* In3BiCu2O8 (#99): ML-hybrid DFT (HSE06) clamped-ion dielectric permittivity ε(∞) 4.74
* Mg12Ta4Zn14Mo3Ru (#146), (01-12)-oriented surface: ML-DFT (r2SCAN) workfunction 3.82 eV
* Si–La–O glass (20.5 at.% Si, 15.4 at.% La and 64.1 at.% O): ML-DFT (r2SCAN) (remark: a learned potential made the glass) formation energy per atom -3.30 eV/atom
* non-crystalline CoFeB (atomic ratio Co:Fe:B = 73:3:24): ML-DFT (r2SCAN) (remark: a learned potential made the glass) gravimetric density 8.25 g/cc